Formula & Symmetry & System & Functional & Result \\
\hline
PbHF3 & No. 11 & - & ML-r2SCAN & electronic permittivity by r2SCAN 2.96 \\
Hf5Ge7N16 & No. 9 & point defect Vac_{N}^{0}, under nitrogen-rich conditions & ML-r2SCAN & formation energy 1.79 eV \\